Estimates, from a fitted model

For each compound: ML-estimated isotropic shear modulus [GPa]; ML-estimated thermal conductivity λ [W/(m K)]; ML-estimated compression modulus [GPa]
Cu6S is 40.6 33.5 120
Ho1 Ir2 P2 is 66 13.7 190
Pr4Ge0.99C0.01O8 is 53 1.69 140
Cr8 O1 is 106 9.5 190
Ni1.584Os0.396V0.97Al1.05 is 72 9.3 200
Au1 Rh1 Si2 is 68 20.8 170
Mn6 P6 Tb1 is 90 4.40 120
H4PdO2F2 is 15.1 2.69 30
Mn2 N1 Si1 is 97 12.9 160
B4 Dy1 Mo1 is 182 14.5 220
C2 Ge1 Zr3 is 116 27.0 180
Ca2IrSiO6 (Fm-3m) is 74 4.11 200
Hf1 Mg1 Pb1 S5 is 26.4 1.15 51
Ag0.95Au0.05 (Fm-3m) is 31.7 324 110
Al1 C1 Mo1 is 116 19.7 200
In13 Pt126 is 68 41.0 260